Estimates for ideal, clean interfaces

surrogate r2SCAN+rVV10 run on Ca(001)/InTaO4(010) interface (remark: this method failed a lab check: a work of adhesion's change between two substrates) finished: reversible work per unit area to separate the interface into two free surfaces = 2.67 J/m2
surrogate r2SCAN+rVV10 run on Os(10-10) on top of NaYS2(0001) (remark: this method failed a lab check: work of separation) finished: work per unit area to separate the interface into two free surfaces = 0.57 J/m2
surrogate r2SCAN+rVV10 run on V(111) on top of Nb3Sn(111) finished: work per unit area to separate the interface into two free surfaces = 4.96 J/m2
surrogate r2SCAN+rVV10 run on Nb3Te(111) on top of CdCl2(0001) (remark: this method failed a lab check: work of separation) finished: work per unit area to separate the interface into two free surfaces = 0.66 J/m2
surrogate r2SCAN+rVV10 run on NiSb2(010) on top of LaCuOSe(101) (remark: this method failed a lab check: work of separation) finished: work per unit area to separate the interface into two free surfaces = 0.69 J/m2
surrogate r2SCAN+rVV10 run on ZrC(100) on top of P2O5(100) (remark: this method failed a lab check: work of separation) finished: work per unit area to separate the interface into two free surfaces = 0.4 J/m2
surrogate r2SCAN+rVV10 run on TiN(001)/ZrC(110) interface (remark: this method has passed no lab check, and failed one on pairs that react) finished: reversible work per unit area to separate the interface into two free surfaces = 2.58 J/m2
surrogate r2SCAN+rVV10 run on PtGe2(110) on top of Si(100) (remark: this method failed a lab check: work of separation) finished: work per unit area to separate the interface into two free surfaces = 1.9 J/m2
surrogate r2SCAN+rVV10 run on P213 RhSi(110) on P42/nmc Nb4O5(100) finished: work per unit area to separate the interface into two free surfaces = 3.77 J/m2
surrogate r2SCAN+rVV10 run on Mo3Te4(01-12) on top of Nb2Se3(10-1) finished: work per unit area to separate the interface into two free surfaces = 0.46 J/m2
surrogate r2SCAN+rVV10 run on AuSn(10-11) on top of LaAsTe(101) (remark: this method failed a lab check: work of separation) finished: work per unit area to separate the interface into two free surfaces = 1.11 J/m2
surrogate r2SCAN+rVV10 run on Fm-3m CoSi2(111) on Pm-3m LuPd(111) finished: work per unit area to separate the interface into two free surfaces = 3.03 J/m2
surrogate r2SCAN+rVV10 run on I41/a CaWO4(001) on I-42m NiSi3P4(100) finished: work per unit area to separate the interface into two free surfaces = 0.41 J/m2
surrogate r2SCAN+rVV10 run on Sb(0001)/rutile-structured TiO2(100) interface (remark: this method failed a lab check: a work of adhesion's change between two substrates) finished: reversible work per unit area to separate the interface into two free surfaces = 0.28 J/m2
surrogate r2SCAN+rVV10 run on Fe3Si(100) on top of ScPt3(111) finished: work per unit area to separate the interface into two free surfaces = 3.91 J/m2
surrogate r2SCAN+rVV10 run on Ba(110)/ZnWO4(010) interface (remark: this method failed a lab check: a work of adhesion's change between two substrates) finished: reversible work per unit area to separate the interface into two free surfaces = 1.45 J/m2
surrogate r2SCAN+rVV10 run on TiO(201) on top of V3B2(201) finished: work per unit area to separate the interface into two free surfaces = 3.33 J/m2
surrogate r2SCAN+rVV10 run on NbB(111) on top of Ru(0001) finished: work per unit area to separate the interface into two free surfaces = 5.4 J/m2
surrogate r2SCAN+rVV10 run on Fm-3m Rh(110) on P-4m2 InGaSb2(100) [zincblende (110)] (remark: this method failed a lab check: work of separation) finished: work per unit area to separate the interface into two free surfaces = 3.3 J/m2
surrogate r2SCAN+rVV10 run on Nb3S4(10-10) on top of Sc2Se3(001) (remark: this method failed a lab check: work of separation) finished: work per unit area to separate the interface into two free surfaces = 1.11 J/m2
surrogate r2SCAN+rVV10 run on HfSiO4(110) on top of Al4CO4(010) finished: work per unit area to separate the interface into two free surfaces = 1.39 J/m2
surrogate r2SCAN+rVV10 run on ZrRh3(110) on top of SrH2(100) (remark: this method failed a lab check: work of separation) finished: work per unit area to separate the interface into two free surfaces = 2.29 J/m2
surrogate r2SCAN+rVV10 run on Pb(111)/SrHfO3(001) interface (remark: this method failed a lab check: a work of adhesion's change between two substrates) finished: reversible work per unit area to separate the interface into two free surfaces = 0.62 J/m2
surrogate r2SCAN+rVV10 run on CuPd(110)/NbB(010) interface (remark: this method has passed no lab check, and failed one on pairs that react) finished: reversible work per unit area to separate the interface into two free surfaces = 4.16 J/m2